A fitted model's guesses for known or invented materials (not calculations)

formula	space group	system	functional	result
In3Zn4Ni2	#12	-	ML-r2SCAN	mean interband ε2 from 800 to 2500 nm 46.3
Sr3CaI8	#166	-	ML-r²SCAN+rVV10 shifted to the HSE06 gap	refractive index at 589 nm (across c) 1.95
Mn8Sb16O33	#6	-	ML-r²SCAN+U	distance to the next valence band of its spin 0.019 eV
MgNi6Ge	#123	-	ML-r2SCAN	permittivity at 633 nm (ε2) 23.9
Mn9Si2SnSb3	#164	-	ML-r2SCAN	largest spin moment within a sphere 3.61 μB
scandium oxide fluoride	#59	Mg-for-Sc substitution (Mg(Sc))	ML-r²SCAN+rVV10, against HSE06's band edges	defect's deepest level, from the nearer band edge 1.23 eV
Ca2Bi2O5	P-1	interstitial B	ML-r²SCAN, against HSE06's band edges	defect's deepest level, from the nearer band edge 1.33 eV
Zr3Ag4Al2	#12	-	ML-r2SCAN	reflectance (650 nm) 57.3 %
Ba2NiIn2O6	#12	-	ML-r²SCAN+U	elastic constant (C13) 64 GPa
Li6In5Te6Se3	Pmmm	-	ML-r2SCAN	cohesive energy with spin-orbit coupling 2.86 eV/atom
Sc18Sb3As4P9N2	#136	-	ML-r2SCAN	permittivity at 633 nm (ε2) 12.3
Cs2ZrTaAgS5	#14	P-for-S substitution (P(S))	ML-r²SCAN, against HSE06's band edges	defect's deepest level, from the nearer band edge 0.492 eV
MgZrMo	#107	-	ML-r2SCAN	interband ε2 (1.5 eV) 26.1
Ba4Ca2Sn3Ge6	#162	-	ML-r2SCAN	universal anisotropy index 0.46
Zn3Ag2O6F2	#5	-	ML-HSE06	reflectance below the gap 0.153
Sc6MoO12	R-3	-	ML-r2SCAN	hole Frohlich coupling 4.0